Approximate values from a learned model for materials that may not exist

At the ML-r²SCAN level, Ba2CaHf2O7 (I4/mmm) shows a hole effective mass m_h* of 2.57 m0.